Surrogate-model predictions for materials that may not exist (not simulated directly).

Calculations on PuScAl5Ni5Pd12 [#156] with ML-r2SCAN meta-GGA yield an electron-phonon resistivity at 300 K of 30 μΩ-cm.

Calculations on Sr2YCu2CoO7 [Ima2] with ML-r²SCAN+U yield a bulk modulus B_0 of 127 GPa.

With ML-r²SCAN+U, we obtain for the (110) surface of Rb2MgVF6 [Fm-3m] an ionization energy of 3.7 eV.

Calculations on KNiNp2S4 [Cmcm] with ML-HSE06 hybrid DFT yield a predicted band gap of 0.0 eV.

With ML-evGW0, we obtain for Na7Al2Sb5 [P21/m] a predicted band gap of 1.3 eV.

Calculations on amorphous 51.5B2O3-33.3SiO2-15.2HfO2 (mol%) with ML-r²SCAN with HSE06's shift (remark: a learned potential made the glass; this method failed a lab check) yield a predicted Tauc-plot optical bandgap of 6.8 eV.

With ML-r2SCAN meta-GGA, we obtain for SrPtWO6 [#149] an effective hole mass of 2.8 m₀.

With ML-r2SCAN meta-GGA, we obtain for RuSi4P4 [P1] (at 300 K) a lattice thermal conductivity κ_pure of isotopically pure material of 42 W/(m·K).

Calculations on Sb15Sc16RuO48 [R3] with ML-HSE06 hybrid DFT yield a predicted band gap of 2.4 eV.

With ML-r²SCAN+rVV10, we obtain for AuCuAl2S4 [#121] (300 K) a lattice thermal conductivity κ_pure of isotopically pure material of 1.4 W/(m·K).

With ML-HSE06 + spin-orbit coupling, we obtain for InAs0.5625P0.4375/In0.4375Al0.5625As on InP(110) (remark: this method failed a lab check) a hole barrier from InAs0.5625P0.4375 into In0.4375Al0.5625As of 0.2 eV.

Calculations on ScMo2(BO3)3 [#165] with ML-r²SCAN+U yield a bulk modulus B_0 of 183 GPa.

With ML-r²SCAN+rVV10, we obtain for amorphous Ta66Pb34 oxide (remark: a learned potential made the glass) a density ρ of 7.9 g/cc.

Calculations on amorphous 54.3SiO2-19.8Ta2O5-22.2MgO-3.7La2O3 (mol%) with ML-HSE06 hybrid DFT (remark: a learned potential made the glass) yield a predicted electronic band gap taking tail states into account of 5.1 eV.

Calculations on GaAuGe [#189] with ML-HSE06 hybrid DFT yield a predicted band gap of 0.0 eV.

With ML-r2SCAN meta-GGA, we obtain for the Ca2MgScSe4 (1 0 0) surface [#10] an E_vac − E_F of 2.6 eV.